Rough figures, taken from calculations and perturbed at random.

In approximate HSE06, the E(2+/0) - E_VBM associated with P on Si's site next to P on Si's site in Si2N2O (Cmc21) is about 3.31 eV.
According to approximate r2SCAN (VASP, on a learned potential's structure, cutoff ev: 450, mesh ang: 32, semicore: True), the GB segregation energy E_seg per defect for a Σ5(310) grain boundary in Mo with its tight atom taken out equals about -3.17 eV.
For a Σ5(310) grain boundary in Mo with C in hole 1 and O in hole 3 and C for its tight atom, approximate r2SCAN gives the GB segregation energy E_seg per defect as about -1.78 eV.
For nitrogen diffusing interstitially in tetragonal SnO (P4/nmm, no. 129, -1 charge state) (remark: In r2SCAN a form with the displaced host atom further from the guest, or the host further rearranged, lies up to 0.5 eV below the lowest compact form), the migration barrier ΔEm in all three dimensions (upper limit) at the approximate r2SCAN level of theory is about 2.4 eV.
